These calculated values have been blurred a little, so none is exact

{"compound": "monoclinic ZrO2", "space_group": "P21/c", "system": "Ga substituting for Zr directly beside a vacancy on the O sublattice", "method": "approximate HSE06", "remark": "the host may rearrange around Ga_Zr(+2)", "pair binding energy for a Fermi level at the host's own trapped hole's level [eV]": 0.72}